Estimates from a network trained on simulations for known or invented materials (not first-principles results)

* a-Nb0.8Zr0.2O2.4–3C-SiC interface: ML-r2SCAN with hybrid band edges (remark: a learned potential made the glass; this method failed a lab check) electron injection barrier 0.83 eV
* LaScCo2Te7O3 (C2/m, No. 12): ML-HSE06 predicted VBM–CBM gap 0.00 eV